Rough figures, taken from calculations and perturbed at random

{"formula": "ferroelectric orthorhombic HfO₂", "case": "Sc_Hf–Ti_Hf", "xc": "approximate HSE06", "binding energy (positive if they attract) (Sc_Hf(-1) + Ti_Hf(-2) → Sc_Hf–Ti_Hf(-3)) [eV]": 0.09}
{"formula": "theta-Al2O3", "sg": "C2/m", "case": "Ga on Al's site next to Ga on Al's site", "xc": "approximate HSE06", "binding energy (positive if they attract) (between neutral defects) [eV]": -0.41}
{"formula": "monoclinic ZrO₂", "sg": "P2₁/c", "case": "Ga_Zr–Ti_Zr", "xc": "approximate HSE06", "remark": "the host may rearrange around Ga_Zr–Ti_Zr(+1); the host may rearrange around Ga_Zr–Ti_Zr(+2)", "transition level above valence band (+2/+1) [eV]": 0.46}